compound	method	remark	E$_{c}$ − E$_{F}$ at the interface [eV]
Fm-3m Ca(100) on I4/mmm Rb2CaH4(001)	ML-r2SCAN+rVV10 with HSE06 band edges	this method failed a lab check	0.58